These calculated values have been blurred a little, so none is exact

Formula & Case & Theory & Binding energy of the complex (isolated defects minus complex) for Ca_Hf′′ + N_O′ → (Ca_Hf–N_O)′′′ [eV] \\
\hline
monoclinic HfO₂ & N–Ca complex (N_O–Ca_Hf) & approximate HSE06 & -1.12 \\